Estimated by a model fitted to DFT

tetragonal Ti<sub>5</sub>Se<sub>4</sub>(100)/tetragonal WSi<sub>2</sub>(001) junction; ML-r2SCAN+rVV10; interfacial work of separation 1.16 J/m^2
Cmc21 Bi2SiO5(110) on Fm-3m Na2O(110); ML-r2SCAN+rVV10; interfacial work of separation 1.85 J/m^2
Pm-3m VIr3(110) on Pm-3m LaZn(100); ML-r2SCAN+rVV10; interfacial work of separation 4.39 J/m^2
cubic MgAl<sub>2</sub>O<sub>4</sub>(100)/cubic RuS<sub>2</sub>(100) junction; ML-r2SCAN+rVV10; interfacial work of separation 1.57 J/m^2
tetragonal Ta<sub>2</sub>Se(001)/kesterite-type Cu<sub>2</sub>ZnSnS<sub>4</sub>(100) junction; ML-r2SCAN+rVV10 (remark: this method failed a lab check: work of separation); interfacial work of separation 0.24 J/m^2
Fm-3m Co(100) on P212121 GeF2(100); ML-r2SCAN+rVV10 (remark: this method failed a lab check: work of separation); interfacial work of separation 1.06 J/m^2
delafossite PtCoO<sub>2</sub>(01-12)/hexagonal Ho(0001) junction; ML-r2SCAN+rVV10; interfacial work of separation 4.35 J/m^2
Im-3m Li(110) on Pm-3m TbMg(111); ML-r2SCAN+rVV10; interfacial work of separation 1.36 J/m^2
P42/mnm MoO2(101) on I4/mcm Mo2B(101); ML-r2SCAN+rVV10; interfacial work of separation 3.45 J/m^2
cubic InAs(110)/tetragonal MgH<sub>2</sub>(110) junction; ML-r2SCAN+rVV10; interfacial work of separation 0.43 J/m^2
tetragonal CuAlSe<sub>2</sub>(101)/orthorhombic ZnSb(010) junction; ML-r2SCAN+rVV10; interfacial work of separation 0.5 J/m^2
Pm-3m VIr3(111) on Pm-3m ScRh3(111); ML-r2SCAN+rVV10; interfacial work of separation 5.57 J/m^2
Ir(111) on HfO2(001) (tetragonal zirconia structure); ML-r2SCAN+rVV10 (remark: this method failed a lab check: a work of adhesion's change between two substrates); interfacial work of separation 1.46 J/m^2
Mg(0001)/orthorhombic perovskite-type YAlO<sub>3</sub>(001); ML-r2SCAN+rVV10 (remark: this method failed a lab check: a work of adhesion's change between two substrates); interfacial work of separation 1.05 J/m^2
P-4m2 InGaSb2(100) [zincblende (110)] on I-42d AgInS2(101); ML-r2SCAN+rVV10; interfacial work of separation 0.74 J/m^2
P63/m Ti3Se4(10-10) on Pm-3m LaPb3(110); ML-r2SCAN+rVV10; interfacial work of separation 1.31 J/m^2